# ML estimates for known or invented materials (not simulated directly)

ML-r2SCAN meta-GGA predicts that SnAlZr32Ba6N32(21-30) surface (P-6m2) has a surface energy σ of 1.45 J/m2.
ML-r2SCAN+rVV10 gives the TiSi(110) [Pnma]/ScB12(110) [Fm-3m] interface (remark: this method failed a lab check) an ideal work of separation (W_sep) of 3.40 J/m2.
ML-r2SCAN meta-GGA gives HfTi2Ga2 (P63mc) a G-modulus of 78 GPa.
ML-r2SCAN with HSE06 band edges gives TiAl3 on Si(001) (remark: this method failed a lab check) a Schottky barrier height for electrons of 0.30 eV.